Values estimated by a neural network for materials that may not exist (not calculations).

Crystal  Space group  Case  Method  Remark  Result
tetragonal Ni2TiC8N8  I4/mcm, no. 140  neutral vacant C site, at the C-rich extreme  ML-DFT-r2SCAN  -  ΔE_f 1.8 eV
ZrNiGe2  Immm  (105) surface  ML-DFT-r2SCAN  -  work function Φ 4.3 eV
SiAlOxNy glass (Si:Al = 88:12, O:N = 71:29)  -  -  ML-DFT-r2SCAN  a learned potential made the glass  estimated E_gap (incl. tail states) 3.9 eV
Ge0.47Si0.15Te0.38 glass  -  -  ML-DFT-r2SCAN  a learned potential made the glass  dielectric constant κ (static) 21
tetragonal FeNi4Mn5  P4/mmm, no. 123  -  ML-DFT-r2SCAN  -  estimated bandgap energy 0.0 eV
tetragonal C12H12BBrCdN8  P4/n, no. 85  -  ML-r2SCAN+rVV10  -  estimated bandgap energy 4.8 eV
cubic AlMo2Ti  F-43m, no. 216  (210) surface plane  ML-DFT-r2SCAN  -  work function Φ 4.0 eV
orthorhombic GaFe2Mn2Ge  Fmmm, no. 69  -  ML-DFT-r2SCAN  -  estimated bandgap energy 0.0 eV
rhombohedral CdZnTeSe  R3m, no. 160  (11-20) surface plane  ML-r2SCAN+rVV10  -  E_vac − E_VBM 5.6 eV
cubic Pb3P2S8  P2_13, no. 198  (110) surface plane  ML-r2SCAN+rVV10  -  E_vac − E_VBM 6.0 eV
monolayer Sb2Te3 on ZrSiTe  -  -  ML-r2SCAN+rVV10  -  unrelaxed W_sep 0.3 J m⁻²
Mg2Sn  Pnma  -  ML-r2SCAN, from the Fermi surface  -  average Drude plasma frequency 3.1 eV